Machine-learning estimates for known or invented materials (not first-principles results).

[ML-r2SCAN] SrNiO3 [R32], (10-14) surface: E_vac − E_VBM = 5.34 eV
[ML-r2SCAN] Ca3AlP3 (calcium aluminum phosphide) [P21/c], (100) facet: E_vac − E_VBM = 3.75 eV
[ML-r²SCAN+rVV10] KLiCeSe3 (potassium lithium cerium selenide) [P21/m], (110) facet: E_vac − E_VBM = 4.75 eV
[ML-r²SCAN+rVV10] Tl5SrTiVS8(001) [P21212]: E_vac − E_VBM = 5.76 eV
[ML-r²SCAN+U] NaSrNbO4 (sodium strontium niobium oxide) [P4322], (110) facet: E_vac − E_VBM = 5.41 eV
[ML-r2SCAN] Li4ScF7 (lithium scandium fluoride) [P-1], (2-21) facet: E_vac − E_VBM = 8.67 eV
[ML-r2SCAN] Ag5P8 [C2/m], (010) surface: E_vac − E_VBM = 4.89 eV
[ML-r²SCAN+rVV10] CsCu3O2 (cesium copper oxide) [P-3m1], (0001) facet: E_vac − E_VBM = 2.18 eV